Neural-network predictions (not first-principles results).

crystal, symmetry, theory, estimated band gap [eV]
Ba2TeP2, "P21/c, No. 14", ML-HSE06 hybrid DFT, 1.53
lutetium zirconium oxide (Lu8Zr5O22), "Amm2, No. 38", ML-HSE06 hybrid DFT, 5.28